Values estimated by a neural network for materials that may not exist.

formula, space group, theory, constringence
Cr10H12Br4O, P21, ML-r²SCAN+rVV10 shifted to the HSE06 gap, 9
C7H3NO4Mn, Pna21, ML-r²SCAN+rVV10 shifted to the HSE06 gap, 23